two-layer Cu$_2$Br(OH)$_3$
functional: ML-r²SCAN+rVV10
remark: this method failed a lab check
work of separation: 0.668 J/m²

Y4Cu2O7 (C2/m), (201) surface
functional: ML-r²SCAN
surface energy: 0.90 J/m²

GaInS$_5$Sc$_{12}$Te$_5$ (Ima2)
functional: ML-r²SCAN+rVV10
bulk modulus: 81 GPa

NaAgPbBr4 (Imma)
functional: ML-r²SCAN+rVV10
predicted band gap: 3.08 eV

Hf$_3$Mo$_2$N (hafnium molybdenum nitride) (P4$_1$32), V$_{\mathrm{Mo}}^{0}$ center, under molybdenum-rich conditions
functional: ML-r²SCAN
defect formation energy: 2.39 eV

IrCuTc2 (Fm-3m), neutral Cu vacancy, Cu-rich
functional: ML-r²SCAN
defect formation energy: 1.52 eV

Cd$_3$SSe$_2$ (Cc), Cd$_{\mathrm{i}}$ center, in the growth environment that most promotes this defect
functional: ML-r²SCAN+rVV10 with HSE06 band edges
remark: further charges may be stable
formation energy with Fermi level in mid gap: 0.72 eV

amorphous S89Ta11 oxide
functional: ML-r²SCAN
remark: a learned potential made the glass
formation energy: -2.05 eV/atom

(2 0 1) intermetallic Co$_2$Os$_5$ surface (C2/c)
functional: ML-RPBE
adsorption energy of H by RPBE: -0.47 eV

a-B$_{16}$Ti$_{55}$Zr$_{29}$
functional: ML-r²SCAN
remark: a learned potential made the glass; the modulus is about 15% above a fully relaxed glass's
Young's modulus: 95 GPa

Ge$_7$InRu$_{16}$Se$_4$Te$_{28}$ (P-1)
functional: ML-r²SCAN+rVV10
shear modulus: 58 GPa

(10-14) Sc$_2$SiTe surface (R-3m)
functional: ML-RPBE
adsorption energy of O by RPBE: -1.19 eV

O$_5$Sb$_4$ (P4$_2$/nmc)
functional: ML-r²SCAN
mean linear thermal expansion at 300 K: 13.3 ppm/K

AuPSi$_2$Ti$_5$ (Pm), Ti–Si antisite pair, charge: 0
functional: ML-r²SCAN
energy to exchange two nearby atoms: 3.02 eV

LiAl2Sb2 (R-3m), (10-14) surface
functional: ML-r²SCAN+rVV10
surface energy: 0.46 J/m²

stack with a mixed oxide of gadolinium (50%) and lead (50%) between amorphous SiO$_2$ and amorphous HfO$_2$
functional: ML-r²SCAN
remark: a learned potential made the glass; this method failed a lab check; the HfO2 is largely crystalline
threshold shift: -0.705 V